Machine-learning estimates, not calculations

ML-predicted r²SCAN+rVV10 run on Ta2AlC(0001) on top of rhombohedral Al2O3(01-12) (remark: this method failed a lab check: work of separation) finished: work of separation = 2.36 J/m²
ML-predicted r²SCAN+rVV10 run on Fm-3m Au(110) on P63/mcm Zr5Al3C(10-11) finished: work of separation = 3.76 J/m²
ML-predicted r²SCAN+rVV10 run on CaCN2(01-12) on top of BiOF(001) finished: work of separation = 0.78 J/m²
ML-predicted r²SCAN+rVV10 run on Rb2Se(110) on top of La2Zr2O7(110) finished: work of separation = 0.57 J/m²
ML-predicted r²SCAN+rVV10 run on Pb(111) on top of CaSO4(100) (remark: this method failed a lab check: work of separation) finished: work of separation = 0.31 J/m²
ML-predicted r²SCAN+rVV10 run on LuIr2(110) on top of CsAuCl3(112) (remark: this method failed a lab check: work of separation) finished: work of separation = 2.56 J/m²
ML-predicted r²SCAN+rVV10 run on corundum-type In2O3(01−12) covered by Rh(111) (remark: this method failed a lab check: a work of adhesion's change between two substrates) finished: work of separation = 2.04 J/m²
ML-predicted r²SCAN+rVV10 run on Ca(100) on top of Fe4N(111) finished: work of separation = 2.46 J/m²
ML-predicted r²SCAN+rVV10 run on TbHg(100) on top of AgYTe2(001) (remark: this method failed a lab check: work of separation) finished: work of separation = 1.7 J/m²
ML-predicted r²SCAN+rVV10 run on 1T'-MoTe2(001) on top of TiIr3(110) finished: work of separation = 1.81 J/m²
ML-predicted r²SCAN+rVV10 run on Mg2Sn(110) on top of BaS3(001) finished: work of separation = 1.2 J/m²
ML-predicted r²SCAN+rVV10 run on BaCl2(100) on top of PbCl2(100) finished: work of separation = 0.46 J/m²
ML-predicted r²SCAN+rVV10 run on Ca(111) on top of CaTi2O4(010) finished: work of separation = 1.79 J/m²
ML-predicted r²SCAN+rVV10 run on RuAl(100) on top of CuGaS2(110) (remark: this method failed a lab check: work of separation) finished: work of separation = 3.33 J/m²
ML-predicted r²SCAN+rVV10 run on Fm-3m InTe(100) on Pm-3m LiTl(100) finished: work of separation = 1.03 J/m²
ML-predicted r²SCAN+rVV10 run on La(111) on MoSi2(110) (molybdenum disilicide structure) (remark: this method has passed no lab check, and failed one on pairs that react) finished: work of separation = 2.71 J/m²